In0.5Ga0.5As0.8125P0.1875/InAlAs (In content 56.25%) heterojunction, (001) orientation, at the in-plane lattice constant of InP
functional: ML-HSE06 + SOC
remark: this method failed a lab check
electron barrier from the first layer into the second: 0.33 eV

Fe2CrCo [Fm-3m]
functional: ML-r2SCAN
remark: without LO-TO splitting
top optical phonon: 272 cm⁻¹

monoclinic Zn2InSiOF9 [Cm], In interstitial (In_i)
functional: ML-r²SCAN with HSE06 band edges
remark: further charges may be stable
transition level above valence band (0/-1): 5.07 eV

ScAlN2 (110) (Pmc21) [wurtzite (10-10)] on top of CsPbBr3 (010) (Pnma)
functional: ML-r²SCAN+rVV10
remark: this method failed a lab check
work of separation: 1.11 J/m²

trigonal LaZn2NbN4 [P3121], missing La atom (VLa)
functional: ML-DD-RSH-CAM
remark: further charges may be stable
transition level above valence band (+1/0): 1.19 eV

Ti3Au/AlGaN2 (000-1) contact
functional: ML-r²SCAN with HSE06 band edges
remark: this method failed a lab check
electron barrier: 1.42 eV

amorphous SiO2/HfO2 with an oxide layer of 50% U and 50% Ca
functional: ML-r2SCAN
remark: a learned potential made the glass; this method failed a lab check; the HfO2 is largely crystalline
threshold shift: -0.396 V

(10-10) trigonal Tb2AgZn surface [P-3]
functional: an ML model of the study of adsorption in HSE06 (starting from r²SCAN+rVV10's structures)
adsorption energy of S by HSE06: -3.42 eV

Y5Al3Zn [Cmce], Y migration by the vacancy mechanism, path: the easiest
functional: ML-r²SCAN on a learned potential's paths
migration barrier: 0.69 eV

triclinic Sc3Nb3Al2Rh8 [P-1]
functional: ML-r2SCAN
predicted band gap: 0.00 eV

triclinic MgBe3Cd4Se8 [P-1], missing Be atom (VBe), growth conditions most conducive to defect formation
functional: ML-r²SCAN+rVV10 with HSE06 band edges
remark: further charges may be stable
formation energy with Fermi level in mid gap: 1.10 eV

orthorhombic Zr8Mn9NiIr4 [Cmmm]
functional: ML-r2SCAN
predicted band gap: 0.00 eV

tetragonal Ni2MnF6 [P42/mnm]
functional: ML-r²SCAN+U
shear modulus: 37.7 GPa

Na2AuGe2 [I41/amd], (101) surface
functional: ML-RPBE
adsorption energy of N by RPBE: 1.10 eV

In0.125Al0.625Ga0.25As0.5Sb0.5/Zn0.8125Mg0.1875S0.375Te0.625 on ZnS0.25Te0.75(001)
functional: ML-HSE06 + SOC
remark: this method failed a lab check
electron barrier from the first layer into the second: -0.14 eV

1L GeSe/Td-WTe2
functional: ML-r²SCAN+rVV10 with HSE06 band edges
remark: this method failed a lab check
electron barrier: 1.45 eV

1L Sb2Te3/TaC (100)
functional: ML-r²SCAN+rVV10
unrelaxed work of separation: 0.75 J/m²

Pd (001) on YTaO4 (−111) (M′-fergusonite type)
functional: ML-r²SCAN+rVV10
remark: this method failed a lab check
work of separation: 1.12 J/m²

1L MoS2/Pd (110)
functional: ML-r²SCAN+rVV10
unrelaxed work of separation: 1.66 J/m²

monoclinic As2Se3 (arsenic triselenide) [P21/c], C-on-As substitution (CAs)
functional: ML-r²SCAN+rVV10 with HSE06 band edges
remark: further charges may be stable
transition level above valence band (0/-1): 0.70 eV

Ti3Ga/6H-SiC (0001) contact
functional: ML-r²SCAN with HSE06 band edges
remark: this method failed a lab check
electron barrier: 0.70 eV

β-In0.25Ga1.75O3/β-Ga1.5La0.5O3 on β-Ga2O3(001)
functional: an ML model of a dielectric-dependent hybrid + SOC
remark: this method failed a lab check
hole barrier from the first layer into the second: -0.01 eV

In0.125Al0.875As0.25Sb0.75/ZnCdTe (Zn content 93.75%) heterojunction, (001) orientation, at the in-plane lattice constant of InP
functional: ML-HSE06 + SOC
remark: this method failed a lab check
electron barrier from the first layer into the second: 0.34 eV

hexagonal La3CuSnS7 [P63]
functional: ML-r2SCAN
static permittivity: 16.0